Estimates, from a fitted model

Columns: ML-estimated lattice parameter [ångströms]; ML-estimated coefficient of thermal conductivity [W/(m K)]; ML-estimated melting point T_m [K]; ML-estimated bulk modulus [gigapascals]
NaY3F10 [Fm-3m] is 7.6 2.57 1325 89
yttrium titanium copper oxide (Y2Ti3CuO10) [I4/mmm] is 4.88 2.35 1916 158
Sm2Ni9.67Sn7.33 [R-3m] is 5.82 17.5 1489 112
EuBeBi2 intermetallic [I4/mmm] is 4.42 8.4 1108 39.8